Estimated by a model fitted to DFT

{"compound": "interface between Cr (110) and B-terminated VB₂ (0001)", "method": "ML-predicted r2SCAN+rVV10", "remark": "this method has passed no lab check, and failed one on pairs that react", "W_sep [J/m²]": 5.26}
{"compound": "β′-NbRu (110)/hexagonal NiSb (10-10) junction", "method": "ML-predicted r2SCAN+rVV10", "W_sep [J/m²]": 2.59}
{"compound": "tetragonal Sn (101)/tetragonal CuAl₂ (101) junction", "method": "ML-predicted r2SCAN+rVV10", "W_sep [J/m²]": 1.49}
{"compound": "NaTl-type LiGa (110)/perovskite YScO₃ (100) junction", "method": "ML-predicted r2SCAN+rVV10", "remark": "this method failed a lab check: work of separation", "W_sep [J/m²]": 1.06}